Rough figures, taken from calculations and perturbed at random.

Evaluating the Ev(GeTe) - Ev(Gd2O3) for rhombohedral GeTe(11-20) on top of Gd2O3(110) (remark: 4f levels left out) with approximate r2SCAN+rVV10 with HSE06 band edges gives about 2.96 eV.
Evaluating the Ev(CuAlO2) - Ev(SrTiO3) for hexagonal CuAlO2(10-10) on top of SrTiO3(100) with approximate r2SCAN+rVV10 with HSE06 band edges gives 1.22 eV.
Note that the approximate r2SCAN+rVV10 with HSE06 band edges Ev(RbHgF3) - Ev(Cs2ZrCl6) for RbHgF3(100) on top of Cs2ZrCl6(100) is 1.09 eV.
[approximate r2SCAN+rVV10 with HSE06 band edges] The Ev(PrN) - Ev(BiOF) for PrN(100) on top of BiOF(001) (remark: 4f levels left out) is 3.46 eV.
If you need the Ev(KAuO2) - Ev(TbNiSb) for KAuO2(011) on top of TbNiSb(110) (remark: 4f levels left out), approximate r2SCAN+rVV10 with HSE06 band edges gives about -2.72 eV.
Approximate r2SCAN+rVV10 with HSE06 band edges puts the Ev(MgMoN2) - Ev(BaTiO3) for MgMoN2(10-12) on top of tetragonal BaTiO3(100) at about 3.29 eV.
Density functional theory with approximate r2SCAN+rVV10 with HSE06 band edges puts the Ev(Mg3Sb2) - Ev(CaMg2Bi2) for Mg3Sb2(10-11) on top of CaMg2Bi2(0001) at about -1.18 eV.
System: cubic CdSe(111)A on top of Al4C3(0001); functional: approximate r2SCAN+rVV10 with HSE06 band edges; Ev(CdSe) - Ev(Al4C3): -0.7 eV.
The table lists the approximate r2SCAN+rVV10 with HSE06 band edges Ev(AgAlTe2) - Ev(In6S7) for I-42d AgAlTe2(110) on P21/m In6S7(001) as 0.50 eV.
What does approximate r2SCAN+rVV10 with HSE06 band edges give for the Ev(HfO2) - Ev(RbNdS2) of P42/nmc HfO2(101) on R-3m RbNdS2(0001) (remark: 4f levels left out)? about -5.36 eV.
